## (001)-oriented Sn4AuPd3La2 surface (P-4m2, no. 115)
ML-r2SCAN results
vacuum work function: 4.1 eV